Machine-learning estimates, not calculations

Si2CN4(100) [Aea2] covered by Ta3I7(001) [Cmce]; ML-r2SCAN+rVV10; interfacial work of separation 0.3 J m-2
La2Pd2O5(100) [P42/m] covered by Pd2Si(0001) [P-62m]; ML-r2SCAN+rVV10 (remark: this method failed a lab check: work of separation); interfacial work of separation 1.56 J m-2
Pm-3m ScPt3(111) on Fm-3m Rb2S(111); ML-r2SCAN+rVV10 (remark: this method failed a lab check: work of separation); interfacial work of separation 1.08 J m-2
SnWO4(010) [Pnna] covered by MgNb2O6(100) [Pbcn]; ML-r2SCAN+rVV10; interfacial work of separation 1.58 J m-2
Ga2O3(0001) [R-3c] covered by GeTe(111) [Fm-3m]; ML-r2SCAN+rVV10; interfacial work of separation 0.86 J m-2
Cu3TaTe4(110) [P-43m] covered by LaGa2(10-12) [P6/mmm]; ML-r2SCAN+rVV10 (remark: this method failed a lab check: work of separation); interfacial work of separation 1.34 J m-2
FePt(001) [P4/mmm] covered by Ta2Ni(211) [I4/mcm]; ML-r2SCAN+rVV10; interfacial work of separation 5.98 J m-2
ZnSb(100) [Pbca] covered by ThOS(001) [P4/nmm]; ML-r2SCAN+rVV10; interfacial work of separation 0.33 J m-2
PbSe(111) [Fm-3m] covered by SnO(001) [P4/nmm]; ML-r2SCAN+rVV10; interfacial work of separation 0.29 J m-2
ScTe(10-10) [P63/mmc] covered by NbIr(100) [P4/mmm]; ML-r2SCAN+rVV10; interfacial work of separation 2.04 J m-2
YPtSb(100) [F-43m] covered by Ti3AlN(100) [Pm-3m]; ML-r2SCAN+rVV10 (remark: this method failed a lab check: work of separation); interfacial work of separation 2.42 J m-2
RuAl(110) [Pm-3m] covered by YSi2(11-20) [P6/mmm]; ML-r2SCAN+rVV10; interfacial work of separation 3.42 J m-2
TiAl(110) [P4/mmm] covered by MoB2(10-14) [R-3m]; ML-r2SCAN+rVV10; interfacial work of separation 3.45 J m-2
Si3N4(10-10) [P31c] covered by La2TiO5(100) [Pnma]; ML-r2SCAN+rVV10; interfacial work of separation 2.59 J m-2
P6/mmm ThNi2(10-10) on Fddd Sc2Se3(001); ML-r2SCAN+rVV10 (remark: this method failed a lab check: work of separation); interfacial work of separation 1.89 J m-2
Ti3AlC(100) [Pm-3m] covered by NdCd(110) [Pm-3m]; ML-r2SCAN+rVV10; interfacial work of separation 2.34 J m-2
Ba3Nb2O8(01-12) [R-3m] covered by AgCl(100) [Fm-3m]; ML-r2SCAN+rVV10; interfacial work of separation 0.66 J m-2
P63/mmc Ti2GaN(0001) on Fm-3m VN(100); ML-r2SCAN+rVV10; interfacial work of separation 4.39 J m-2
Fm-3m Rh2P(111) on P6222 NbGe2(0001); ML-r2SCAN+rVV10; interfacial work of separation 3.06 J m-2
RbTbS2(10-14) [R-3m] covered by LiI(110) [Fm-3m]; ML-r2SCAN+rVV10; interfacial work of separation 0.44 J m-2
P63/mmc Ru(10-11) on I4/mmm WSi2(001); ML-r2SCAN+rVV10; interfacial work of separation 5.16 J m-2
cubic perovskite-type SrVO3(110)/Ti(0001) interface; ML-r2SCAN+rVV10 (remark: this method has passed no lab check, and failed one on pairs that react); interfacial work of separation 3.45 J m-2
InF3(01-12) [R-3c] covered by AuSn4(001) [Ccce]; ML-r2SCAN+rVV10 (remark: this method failed a lab check: work of separation); interfacial work of separation 0.65 J m-2
Th2N2Te(101) [I4/mmm] covered by NiSb2(010) [Pnnm]; ML-r2SCAN+rVV10 (remark: this method failed a lab check: work of separation); interfacial work of separation 0.9 J m-2
CuS2(100) [Pa-3] covered by Co2AlSi2(01-11) [P-3m1]; ML-r2SCAN+rVV10; interfacial work of separation 1.53 J m-2
P42/mnm Ti2N(111) on P4/mbm Nb3Si2(110); ML-r2SCAN+rVV10; interfacial work of separation 4.05 J m-2
bixbyite-type Y2O3(110)/Cu(001) interface; ML-r2SCAN+rVV10 (remark: this method failed a lab check: a work of adhesion's change between two substrates); interfacial work of separation 1.19 J m-2
Immm Ti3B4(001) on Cmcm Nb2B3(010); ML-r2SCAN+rVV10; interfacial work of separation 6.12 J m-2
CuInS2(110) [I-42d] covered by Be(10-11) [P63/mmc]; ML-r2SCAN+rVV10 (remark: this method failed a lab check: work of separation); interfacial work of separation 1.28 J m-2
AgCoO2(10-10) [P63/mmc] covered by TiN(100) [Fm-3m]; ML-r2SCAN+rVV10 (remark: this method failed a lab check: work of separation); interfacial work of separation 1.73 J m-2
fluorite-type SrF2(111)/Hf(0001) interface; ML-r2SCAN+rVV10 (remark: this method failed a lab check: a work of adhesion's change between two substrates); interfacial work of separation 0.79 J m-2
Ti5Si4(001) [P41212] covered by V3Sb(100) [Pm-3n]; ML-r2SCAN+rVV10; interfacial work of separation 4.68 J m-2